Task: estimate the ML-r²SCAN result for Cs4TiRuO8 in P42/nmc (at 300 K).
Answer: isotopically pure lattice thermal conductivity 0.82 W m⁻¹ K⁻¹

Task: estimate the ML-r2SCAN+rVV10 result for LiLu₂AgMg₈S₁₂ in P1̄, triclinic.
Answer: r2SCAN-BTE orientationally averaged lattice thermal conductivity at 300 K in the isotopically pure limit 1.76 W m⁻¹ K⁻¹

Q: What does ML-r2SCAN+rVV10 give for SrMg₅Bi₄ in P3̄m1, trigonal (300 K)?
A: The isotopically pure lattice thermal conductivity is 1.32 W m⁻¹ K⁻¹.

Task: estimate the ML-r²SCAN result for InP₇O₁₉ in P6̄c2, hexagonal (temperature: 300).
Answer: r2SCAN-BTE orientationally averaged lattice thermal conductivity at 300 K in the isotopically pure limit 1.42 W m⁻¹ K⁻¹

Task: estimate the ML-r2SCAN+U result for Mn₃In₃F₁₁ in P1, triclinic (300 K).
Answer: isotopically pure lattice thermal conductivity 0.88 W m⁻¹ K⁻¹

Task: estimate the ML-r²SCAN result for CsMnBr4 in P-1.
Answer: r2SCAN-BTE orientationally averaged lattice thermal conductivity at 300 K in the isotopically pure limit 0.37 W m⁻¹ K⁻¹

Task: estimate the ML-r²SCAN result for AgZn₂AlS₄ in Pmn2₁, orthorhombic.
Answer: r2SCAN-BTE orientationally averaged lattice thermal conductivity at 300 K in the isotopically pure limit 3.8 W m⁻¹ K⁻¹

Task: estimate the ML-r2SCAN+U result for Ca₆Mn₃PtWO₁₆ in Cmcm, orthorhombic (300 K).
Answer: isotopically pure lattice thermal conductivity 3.5 W m⁻¹ K⁻¹